Surrogate-model predictions

Nb₃B₄(001) (Immm) on a MgAl₂Se₄(0001) (R-3m) substrate
functional: ML-predicted r²SCAN+rVV10
remark: this method failed a lab check: work of separation
work of separation: 1.1 J/m2

BaSrTi₂O₆(110) (I4mm) [perovskite (100)] on a Cu₃TaS₄(100) (P-43m) substrate
functional: ML-predicted r²SCAN+rVV10
work of separation: 1.1 J/m2

Ir₂P(110) (Fm-3m) on a ScAl₃(111) (Pm-3m) substrate
functional: ML-predicted r²SCAN+rVV10
work of separation: 3.9 J/m2

Im-3m Nb(100) on Cmc21 Ca3Ti2O7(100)
functional: ML-predicted r²SCAN+rVV10
remark: this method failed a lab check: work of separation
work of separation: 1.9 J/m2

NbRu(101) (P4/mmm) on an YZn(111) (Pm-3m) substrate
functional: ML-predicted r²SCAN+rVV10
work of separation: 3.3 J/m2

R3m NiS(11-20) on Im-3m W(111)
functional: ML-predicted r²SCAN+rVV10
work of separation: 3.5 J/m2

P63/m Nb3Se4(10-10) on P-3m1 HfTe2(0001)
functional: ML-predicted r²SCAN+rVV10
work of separation: 0.8 J/m2

Cmcm YGe(010) on Im-3m Ta(110)
functional: ML-predicted r²SCAN+rVV10
work of separation: 3.4 J/m2

GdAlO₃(100) (Pnma) on a K₂Se(110) (Fm-3m) substrate
functional: ML-predicted r²SCAN+rVV10
work of separation: 0.9 J/m2

Im-3m W(110) on Fm-3m Li3Sb(111)
functional: ML-predicted r²SCAN+rVV10
remark: this method failed a lab check: work of separation
work of separation: 1.7 J/m2

Os(10-11) (P6₃/mmc) on a Zr₃O(0001) (R-3c) substrate
functional: ML-predicted r²SCAN+rVV10
work of separation: 5.9 J/m2

Im-3m K(100) on Fd-3m Fe3O4(100)
functional: ML-predicted r²SCAN+rVV10
work of separation: 1.1 J/m2

MgO(100) (Fm-3m) on a K₂Te(111) (Fm-3m) substrate
functional: ML-predicted r²SCAN+rVV10
work of separation: 0.3 J/m2

TiAl(110) (P4/mmm) on a TaC(100) (Fm-3m) substrate
functional: ML-predicted r²SCAN+rVV10
work of separation: 2.5 J/m2

NbAs(101) (I4₁md) on a La₂BiO₂(103) (I4/mmm) substrate
functional: ML-predicted r²SCAN+rVV10
work of separation: 1.4 J/m2

Cmcm ZrGe2(021) on P63/mcm Zr5Al3C(10-10)
functional: ML-predicted r²SCAN+rVV10
work of separation: 2.7 J/m2